| crystal | space group | case | functional | remark | result |
|---|---|---|---|---|---|
| junction between Zn$_{0.75}$Mg$_{0.25}$Se and AlAs, (001) orientation, at the in-plane lattice constant of GaAs | - | - | ML-HSE06+SOC | this method failed a lab check | electron barrier from the first layer into the second 0.12 eV |
| ordered Al$_{1.2}$In$_{0.8}$S$_{3}$ | I2$_{1}$3, cubic | - | ML-r2SCAN+rVV10 | without LO-TO splitting | top optical phonon 512 cm⁻¹ |
| junction between AlAs$_{0.25}$P$_{0.75}$ and GaAs$_{0.75}$P$_{0.25}$, (001) orientation, at the in-plane lattice constant of In$_{0.3125}$Al$_{0.6875}$P | - | - | ML-HSE06+SOC | this method failed a lab check | electron barrier from the first layer into the second 0.45 eV |
| Ti(CoO3)2 | I-42d | - | ML-r2SCAN+rVV10 | - | estimated band gap 0.18 eV |
| B$_{6}$As | R-3m, rhombohedral | N at the As position (N$_\text{As}$), in the growth limit that most favours this defect | ML-r2SCAN with HSE06 band edges | further charges may be stable | formation energy with Fermi level in mid gap 2.62 eV |
| Ti3Rh | C2221 | (010) surface | ML-r²SCAN | - | work function 3.95 eV |
| La-In-Ga compound La$_{8}$In$_{2}$Ga | C2/m, monoclinic | - | ML-r²SCAN | - | bulk modulus 36.0 GPa |
| copper magnesium zinc oxide (CuMg$_{14}$ZnO$_{16}$) | Cmmm, orthorhombic | - | ML-HSEsol | without LO-TO splitting | top optical phonon 639 cm⁻¹ |
| amorphous B0.6Hf0.4O1.7 on monolayer MoSe2 | - | - | ML-r2SCAN with hybrid band edges | a learned potential made the glass; this method failed a lab check | electron barrier 2.23 eV |
| La3SnV4O12 | Pm | - | ML-r²SCAN | - | estimated band gap 0.00 eV |
| ML BiOBr/HfTe$_{2}$ interface | - | - | ML-r2SCAN+rVV10 with HSE06 band edges | this method failed a lab check | electron barrier 0.00 eV |
| P-62m CaAgAs(10-10) deposited on P6$_{3}$/mmc WSe$_{2}$(0001) | - | - | ML-r2SCAN+rVV10 with HSE06 band edges | - | valence offset (film less substrate) 1.37 eV |
| R-3m Bi2Te2Se(0001) on P3121 S(10-10) | - | - | ML-r2SCAN+rVV10 | this method failed a lab check | work of separation 0.21 J/m² |
| Y-Pd-Ga compound Y$_{8}$PdGa$_{2}$ | C2/m, monoclinic | - | ML-r²SCAN | - | energy of formation -0.40 eV per atom |
| TaAl$_{3}$/SiGe(100) Schottky contact | - | - | ML-r²SCAN | - | interface energy 1.22 J/m² |
| F-43m GaAs(110) on Fd-3m Si(111) | - | - | ML-r2SCAN+rVV10 with HSE06 band edges | - | valence offset (film less substrate) -0.16 eV |
| SrCa(CO3)2 | Pmc21 | Cl on O's site, in the growth that favours it most | ML-r2SCAN with HSE06 band edges | further charges may be stable | formation energy with Fermi level in mid gap 3.20 eV |
| Fe$_{83}$Co$_{8}$B$_{5}$Hf$_{4}$ amorphous alloy | - | - | ML-r²SCAN | a learned potential made the glass | formation energy 0.08 eV/atom |
| Gd$_{2}$(CN$_{2}$)$_{3}$ | R-3c, rhombohedral | vacancy on the N sublattice (V$_\text{N}$) | ML-HSE | further charges may be stable | transition level above valence band (0/-1) 4.24 eV |
| Ru$_{2}$P/SiGe(110) Schottky contact | - | - | ML-r²SCAN | - | interface energy 0.30 J/m² |
| crystalline MoRuN$_{2}$ on an Al$_{2}$O$_{3}$ substrate | - | - | ML-r²SCAN | a learned potential made the glass; this method failed a lab check | effective work function 4.08 eV |
| indium iron titanium fluoride (InFeTiF$_{6}$) | Imma, orthorhombic | - | ML-r2SCAN+U | - | estimated band gap 1.47 eV |
| Sc2GeTe4 | C2/m | As on Te's site | ML-HSE | further charges may be stable | transition level above valence band (0/-1) 0.00 eV |
| junction between β-Al$_{0.75}$Ga$_{1.25}$O$_{3}$ and β-Al$_{0.75}$In$_{0.5}$Ga$_{0.75}$O$_{3}$, (001) orientation, at the in-plane lattice constant of β-Al$_{0.5}$In$_{0.25}$Ga$_{1.25}$O$_{3}$ | - | - | an ML model of a dielectric-dependent hybrid+SOC | this method failed a lab check | hole barrier from the first layer into the second -0.15 eV |